The numbers that follow are not calculations or measurements: all are machine-learned estimates of what the specified method would give. Some random noise has been added.

Within surrogate r2SCAN+rVV10, the relaxed interfacial work of separation for a film of Be(0001) on MgF2(101) (rutile structure) with C at 11.8 atoms per nm² at the interface (remark: this method failed a lab check: a work of adhesion's change between two substrates) comes to 1.1 J/m².
For an interface holding 7.7 Mn atoms per square nanometre between Ce(001) and Ta2C(01-11) (anti-CdI2 structure) (remark: not checked against measurements), the relaxed work of separation (impurity left on the energetically preferred surface) at the surrogate r2SCAN level of theory is about 3.30 J/m².
The predicted interfacial work of separation for Ca(001) on ReB2(11-20) (rhenium diboride structure) with 2.7e14 Cl atoms per square centimetre where the two meet (remark: this method has passed no lab check, and failed one on pairs that react), using surrogate r2SCAN+rVV10, is about 2.6 J/m².
We consider a layer of Sb(0001) on a substrate of tugarinovite-type MoO2(010) with S at a dose of 1.3e15 cm^-2 sandwiched between them (remark: not checked against measurements), for which the surrogate r2SCAN relaxed work of adhesion is 0.0 J/m².
For In(101) deposited over 5.9 atoms of Zr per square nanometre on YF3(111) (β-YF3 structure) (remark: this method failed a lab check: a work of adhesion's change between two substrates), the surrogate r2SCAN+rVV10 relaxed interfacial work of separation is about 0.4 J/m².
